a-Ag6Sb51Te15Se28 | ML-r²SCAN+rVV10 (remark: a learned potential made the glass) | modulus of elasticity: 25 GPa
amorphous 57.4SiO2·36.2CaO·6.4Al2O3 | ML-r²SCAN+rVV10 (remark: a learned potential made the glass) | modulus of elasticity: 73 GPa
a-Si0.9K0.1O1.345N0.336 | ML-r²SCAN+rVV10 (remark: a learned potential made the glass) | modulus of elasticity: 80 GPa
amorphous 73.4TiO2·26.6Nb2O5 | ML-r²SCAN+rVV10 (remark: a learned potential made the glass) | modulus of elasticity: 96 GPa
a-Te0.66Nb0.25Si0.09O1.572N0.369 | ML-r²SCAN+rVV10 (remark: a learned potential made the glass) | modulus of elasticity: 60 GPa
amorphous 39.4HfO2·29.8TiO2·24.5SiO2·6.4La2O3 | ML-r²SCAN+rVV10 (remark: a learned potential made the glass) | modulus of elasticity: 107 GPa
amorphous 71TiO2·29Al2O3 | ML-r²SCAN+rVV10 (remark: a learned potential made the glass) | modulus of elasticity: 142 GPa
amorphous Fe73Hf16Si11 oxide | ML-r²SCAN+rVV10 (remark: a learned potential made the glass) | modulus of elasticity: 102 GPa
a-Ga37Ge22Se41 | ML-r²SCAN+rVV10 (remark: a learned potential made the glass) | modulus of elasticity: 55 GPa
amorphous Co59Ti23Nb18 | ML-r2SCAN (remark: a learned potential made the glass; the modulus is about 15% above a fully relaxed glass's) | modulus of elasticity: 137 GPa
a-Hf0.69Lu0.31O0.738N0.738 | ML-r²SCAN+rVV10 (remark: a learned potential made the glass) | modulus of elasticity: 149 GPa
a-Ge10Sb18Se72 | ML-r²SCAN+rVV10 (remark: a learned potential made the glass) | modulus of elasticity: 16 GPa